Estimated by a model fitted to DFT

With ML-predicted HSE06, we obtain for gallium incorporated on the silicon sublattice adjacent to antimony incorporated on the carbon sublattice (Ga_Si–Sb_C) in 4H-silicon carbide a binding energy (positive if they attract) (Fermi level at the conduction band's bottom) of 0.56 eV. With surrogate HSE06, we obtain for As on O's site next to interstitial Ni in monoclinic HfO2 [P21/c] a binding energy (positive if they attract) (As_O(+5) + Ni_i(+2) → As_O–Ni_i(+7)) of -1.45 eV.